Machine-learning estimates, not calculations

* bixbyite In2O3 [Ia-3], S on O's site next to Ti on In's site: ML-DFT-HSE06 (remark: shallow levels aren't counted) transition level above valence band (+3/+1) 1.35 eV